orthorhombic NbVCu₂ (space group #38) / ML-GGA-PBEsol / electrical resistivity at 300 K: 47 uOhm cm